| Compound | Symmetry | Theory | Result |
|---|---|---|---|
| Mg2Ru3O8 | C2/m | ML-DFT-r2SCAN | hole mass 4.5 m_e |
| KLiCoO3 | P-1 | ML-DFT-r2SCAN | hole mass 9.6 m_e |
| CsRbAuCl | R3m | ML-r2SCAN+rVV10 | hole mass 4.0 m_e |
| Y6Hf3B2O14F8 | P21/c | ML-r2SCAN+rVV10 | hole mass 7.6 m_e |
| VO(NO3)3 | P21/c | ML-r2SCAN+rVV10 | hole mass 15.7 m_e |
| GaCrF6 | R-3 | ML-DFT-r2SCAN | hole mass 13.4 m_e |
| K9Na6Al3Ge8Se2S26 | P-1 | ML-r2SCAN+rVV10, averaged at 300 K | mean hole mass 5.9 mₑ |
| Li2CaTa2O7 | I4/mmm | an ML model of a calculation of effective masses (r2SCAN on HSE06's structure, without spin-orbit coupling) | mean hole mass 2.73 mₑ |
| Li2CaUSe4 | Cm | ML-DFT-r2SCAN | hole mass 2.61 m_e |
| HgVF6 | R-3 | an ML model of a calculation of effective masses (r2SCAN on HSE06's structure, without spin-orbit coupling) | mean hole mass 12.8 mₑ |
| RbPaO3 | Pm-3m | ML-r2SCAN, averaged at 300 K, over all directions | mean hole mass 1.05 mₑ |
| ZnInTeCl | P3m1 | ML-r2SCAN+rVV10 | hole mass 0.47 m_e |
| YAuF6 | Cmme | ML-DFT-r2SCAN | hole mass 4.0 m_e |
| K2AgZn(SCN)5 | Pmn21 | ML-DFT-r2SCAN | hole mass 4.1 m_e |
| Al2Bi6Te9O3 | C2/m | ML-DFT-r2SCAN | hole mass 0.42 m_e |
| CoSnF6 | R-3 | ML-r2SCAN+U | hole mass 26.4 m_e |